ML-r²SCAN gives MgMnAl$_4$Ag$_2$Se$_8$ in I-42m a G-modulus of 19.4 GPa.

ML-r²SCAN gives BaSr2Zn in I4/mmm a G-modulus of 10.5 GPa.

ML-HSE06 with spin-orbit coupling where it matters, averaged at 300 K, over all directions predicts that GaScN2 in Pna21 has an avg. m$_h$* at the HSE06 level of 1.65 m_0.

ML-r²SCAN with HSE06 band edges predicts that Pt$_\text{Ta}$ in Sr$_3$Ta$_6$Si$_4$O$_{26}$ in P-62m (remark: further charges may be stable) has a (0/1-) level relative to the valence band maximum of 1.64 eV.

ML-HSE06 predicts that the (001) surface of CaBeGe2P10 in P-1 (from the bulk band edges) has an ionization energy of 4.85 eV.

ML-r²SCAN+rVV10 with HSE06 band edges gives C$_\text{P}$ in Sr$_2$LaGeP in P2$_1$/m (remark: further charges may be stable) a (0/1-) level relative to the valence band maximum of 0.37 eV.

ML-r²SCAN with HSE06 band edges predicts that B$_\text{Ge}$ in Ge$_3$N$_4$ in P31c (remark: further charges may be stable) has a (0/1-) level relative to the valence band maximum of 1.13 eV.

ML-r²SCAN+rVV10 gives a film of TmTl(100) [Pm-3m] on ZnS(111)A [F-43m], lattice match 3 (remark: this method failed a lab check) a work of separation per unit area of 2.51 J m-2.